Estimates for ideal, clean interfaces

tetragonal PdHg(110) covered by bcc Li(111); estimated r2SCAN+rVV10; work of interfacial separation: 2.02 J/m^2
tetragonal ZrS(001) covered by bcc Nb(110); estimated r2SCAN+rVV10; work of interfacial separation: 2.46 J/m^2
hexagonal CrSi$_2$(10$\bar{1}$0) covered by tetragonal Hf$_2$Ge(101); estimated r2SCAN+rVV10 (remark: this method failed a lab check: work of separation); work of interfacial separation: 4.25 J/m^2
trigonal Ge$_2$Sb$_2$Te$_5$(0001) covered by tetragonal BaWO$_4$(101); estimated r2SCAN+rVV10; work of interfacial separation: 0.27 J/m^2
tetragonal Dy$_2$O$_2$Te(101) covered by rhombohedral Sb(0001); estimated r2SCAN+rVV10 (remark: this method failed a lab check: work of separation); work of interfacial separation: 0.26 J/m^2
tetragonal NbTe$_4$(100) covered by WC-type MoP(10$\bar{1}$1); estimated r2SCAN+rVV10; work of interfacial separation: 1.39 J/m^2
P63/mmc Cd(10-11) on Pm-3m ScAl3(100); estimated r2SCAN+rVV10; work of interfacial separation: 1.7 J/m^2
hexagonal Ho(10$\bar{1}$0) covered by tetragonal ZrAl$_3$(001); estimated r2SCAN+rVV10; work of interfacial separation: 2.9 J/m^2
C2/m CoGe(001) on Fm-3m YSe(100); estimated r2SCAN+rVV10; work of interfacial separation: 2.48 J/m^2
cubic V$_3$Sb(110) covered by cubic Mo$_3$Si(110); estimated r2SCAN+rVV10; work of interfacial separation: 6.83 J/m^2
fcc Au(111) covered by hexagonal Tc(10$\bar{1}$1); estimated r2SCAN+rVV10; work of interfacial separation: 3.49 J/m^2
half-Heusler HoNiSb(110) covered by hexagonal Y$_5$Ge$_3$(10$\bar{1}$0); estimated r2SCAN+rVV10 (remark: this method failed a lab check: work of separation); work of interfacial separation: 2.26 J/m^2
L-Mg$_2$NF(100) covered by tetragonal NdOBr(001); estimated r2SCAN+rVV10; work of interfacial separation: 0.33 J/m^2
Os(0001) on TiAl-ended Ti3AlN(001) (antiperovskite structure); estimated r2SCAN+rVV10 (remark: this method has passed no lab check, and failed one on pairs that react); work of separation (WoS): 4.76 J/m^2
SiO$_2$(101) (I$\bar{4}$2d) covered by palmierite-type Ba$_3$V$_2$O$_8$(0001); estimated r2SCAN+rVV10; work of interfacial separation: 0.58 J/m^2
chalcopyrite AgGaTe$_2$(101) covered by orthorhombic Ba$_2$ZnAs$_2$(010); estimated r2SCAN+rVV10; work of interfacial separation: 0.74 J/m^2
C15 YRh$_2$(100) covered by tetragonal Mo$_2$B(001); estimated r2SCAN+rVV10; work of interfacial separation: 4.61 J/m^2
CsCl-type SmRh(111) covered by CsCl-type PrHg(111); estimated r2SCAN+rVV10; work of interfacial separation: 2.68 J/m^2
hexagonal Al$_5$C$_3$N(0001) covered by cubic NiAl(110); estimated r2SCAN+rVV10 (remark: this method failed a lab check: work of separation); work of interfacial separation: 1.24 J/m^2
hexagonal Ru$_7$B$_3$(0001) covered by hexagonal Pm(0001); estimated r2SCAN+rVV10; work of interfacial separation: 4.37 J/m^2
cubic LaPt$_2$(100) covered by α-Pt$_2$Si(112); estimated r2SCAN+rVV10; work of interfacial separation: 3.22 J/m^2
cubic BaZrO$_3$(100) covered by cubic SrO(100); estimated r2SCAN+rVV10; work of interfacial separation: 1.3 J/m^2
I4/mcm Ta2Si(101) on I-42d AgInSe2(101); estimated r2SCAN+rVV10 (remark: this method failed a lab check: work of separation); work of interfacial separation: 2 J/m^2
Im-3m Cr(110) on Fm-3m Co2FeAl(100); estimated r2SCAN+rVV10; work of interfacial separation: 4.63 J/m^2
Fm-3m TbTe(100) on Pnma PdSi(101); estimated r2SCAN+rVV10; work of interfacial separation: 1.57 J/m^2
cubic LaMg$_2$(110) covered by hexagonal NiAs(10$\bar{1}$0); estimated r2SCAN+rVV10; work of interfacial separation: 2.8 J/m^2
Sr-terminated SrHfO$_3$(010) (orthorhombic perovskite structure)/Sc(0001) interface; estimated r2SCAN+rVV10 (remark: this method failed a lab check: a work of adhesion's change between two substrates); work of separation (WoS): 1.44 J/m^2
rhombohedral AlF$_3$(11$\bar{2}$0) covered by cubic NaBr(100); estimated r2SCAN+rVV10; work of interfacial separation: 0.45 J/m^2
rhombohedral BaGeF$_6$(11$\bar{2}$0) covered by orthorhombic VB(111); estimated r2SCAN+rVV10 (remark: this method failed a lab check: work of separation); work of interfacial separation: 0.62 J/m^2
α-Al(100) covered by hexagonal TaSi$_2$(10$\bar{1}$0); estimated r2SCAN+rVV10; work of interfacial separation: 2.77 J/m^2
tetragonal CdAs$_2$(110) covered by trigonal GaPO$_4$(10$\bar{1}$0); estimated r2SCAN+rVV10; work of interfacial separation: 0.69 J/m^2
cubic TaC(100) covered by α-V$_3$S(110); estimated r2SCAN+rVV10; work of interfacial separation: 3.79 J/m^2